A fitted model's guesses for materials that may not exist (not first-principles results).

When an Im-3m Nb(110) contact on F-43m BN(100), coincidence cell 2 is calculated with ML-r²SCAN+rVV10 with HSE06 band edges (remark: this method failed a lab check), the electron Schottky barrier is 2.7 eV. We ran ML-r²SCAN+rVV10 with HSE06 band edges on I4/mcm Co2B(101) on C2/m HgCdO2(11-1), fit 2 (remark: this method failed a lab check) and found that its electron Schottky barrier is 0.1 eV.